Machine-learning estimates, not calculations

## LaSn3(100)/CaWO4(001) interface
surrogate r2SCAN+rVV10 results
remark: this method failed a lab check: work of separation
work of separation W_sep: 0.8 J m-2

## SrSn(001)/Rh(111) interface
surrogate r2SCAN+rVV10 results
work of separation W_sep: 2.42 J m-2

## Cu(110)/InGaSb2(112) [zincblende (110)] interface
surrogate r2SCAN+rVV10 results
remark: this method failed a lab check: work of separation
work of separation W_sep: 2.02 J m-2

## bcc W(110)/AgInTe2(001) interface
surrogate r2SCAN+rVV10 results
remark: this method failed a lab check: work of separation
work of separation W_sep: 2.37 J m-2

## Ta-terminated TaB2(0001)/CuZn(110) interface
surrogate r2SCAN+rVV10 results
remark: this method has passed no lab check, and failed one on pairs that react
work of separation W_sep: 3.99 J m-2

## VNi3(112)/In2Ge2O7(010) interface
surrogate r2SCAN+rVV10 results
remark: this method failed a lab check: work of separation
work of separation W_sep: 2.48 J m-2

## NbBO4(100)/ScCl3(0001) interface
surrogate r2SCAN+rVV10 results
work of separation W_sep: 0.24 J m-2

## Sn(101)/AuSn(10-10) interface
surrogate r2SCAN+rVV10 results
work of separation W_sep: 1.08 J m-2

## Mo-terminated Mo2B(001)/Al(001) interface
surrogate r2SCAN+rVV10 results
remark: this method has passed no lab check, and failed one on pairs that react
work of separation W_sep: 4.21 J m-2

## Th(111)/Ni3P(110) interface
surrogate r2SCAN+rVV10 results
work of separation W_sep: 3.28 J m-2

## LaSe(100)/BeO2H2(011) interface
surrogate r2SCAN+rVV10 results
remark: this method failed a lab check: work of separation
work of separation W_sep: 0.79 J m-2

## P63/mmc Ho(0001) on Im-3m Ta(110)
surrogate r2SCAN+rVV10 results
work of separation W_sep: 3.41 J m-2

## P-3m1 La2O2Se(0001) on Pmn21 Cu2ZnSiS4(010)
surrogate r2SCAN+rVV10 results
work of separation W_sep: 0.6 J m-2

## Fd-3m Bi2Ir2O7(110) on Pm-3m BaMoO3(110)
surrogate r2SCAN+rVV10 results
work of separation W_sep: 3.04 J m-2

## LaSe(100)/Pt2Si(100) interface
surrogate r2SCAN+rVV10 results
work of separation W_sep: 2.32 J m-2

## HfRu(100)/V5Si3(110) interface
surrogate r2SCAN+rVV10 results
work of separation W_sep: 5.56 J m-2